# A fitted model's guesses for materials that may not exist

AlSb–In$_{0.8125}$Ga$_{0.1875}$As$_{0.75}$Sb$_{0.25}$ heterointerface on InP(001)
functional: ML-HSE06 + spin-orbit coupling
remark: this method failed a lab check
electron barrier from AlSb into In$_{0.8125}$Ga$_{0.1875}$As$_{0.75}$Sb$_{0.25}$: -0.9 eV

In$_{0.125}$Al$_{0.6875}$Ga$_{0.1875}$As–GaAsP (P content 18.75%) heterointerface on GaAs(110)
functional: ML-HSE06 + spin-orbit coupling
remark: this method failed a lab check
electron barrier from In$_{0.125}$Al$_{0.6875}$Ga$_{0.1875}$As into GaAs$_{0.8125}$P$_{0.1875}$: -0.1 eV

In$_{0.9375}$Ga$_{0.0625}$As$_{0.9375}$Sb$_{0.0625}$–InAlAs (In content 18.75%) heterointerface on AlP$_{0.75}$Sb$_{0.25}$(001)
functional: ML-HSE06 + spin-orbit coupling
remark: this method failed a lab check
electron barrier from In$_{0.9375}$Ga$_{0.0625}$As$_{0.9375}$Sb$_{0.0625}$ into In$_{0.1875}$Al$_{0.8125}$As: 0.8 eV

CdMgSe (Cd content 50%)–AlSb heterointerface on GaSb(001)
functional: ML-HSE06 + spin-orbit coupling
remark: this method failed a lab check
electron barrier from Cd$_{0.5}$Mg$_{0.5}$Se into AlSb: 0.9 eV

Zn0.5625Cd0.4375Se/In0.625Ga0.375As on InP(001)
functional: ML-HSE06 + spin-orbit coupling
remark: this method failed a lab check
electron barrier from Zn$_{0.5625}$Cd$_{0.4375}$Se into In$_{0.625}$Ga$_{0.375}$As: -0.4 eV

In$_{0.8125}$Ga$_{0.1875}$As$_{0.875}$Sb$_{0.125}$–Hg$_{0.5}$Zn$_{0.4375}$Cd$_{0.0625}$S heterointerface on In$_{0.625}$Al$_{0.375}$As(001)
functional: ML-HSE06 + spin-orbit coupling
remark: this method failed a lab check
electron barrier from In$_{0.8125}$Ga$_{0.1875}$As$_{0.875}$Sb$_{0.125}$ into Hg$_{0.5}$Zn$_{0.4375}$Cd$_{0.0625}$S: 0.0 eV

GaAs$_{0.6875}$P$_{0.1875}$Sb$_{0.125}$–In$_{0.1875}$Al$_{0.8125}$As$_{0.125}$P$_{0.875}$ heterointerface on Si(001)
functional: ML-HSE06 + spin-orbit coupling
remark: this method failed a lab check
electron barrier from GaAs$_{0.6875}$P$_{0.1875}$Sb$_{0.125}$ into In$_{0.1875}$Al$_{0.8125}$As$_{0.125}$P$_{0.875}$: -0.3 eV

Si0.09375Ge0.90625/Si0.65625Ge0.21875Sn0.125 on GaAs(110)
functional: ML-HSE06 + spin-orbit coupling
remark: this method failed a lab check
electron barrier from Si$_{0.09375}$Ge$_{0.90625}$ into Si$_{0.65625}$Ge$_{0.21875}$Sn$_{0.125}$: -0.2 eV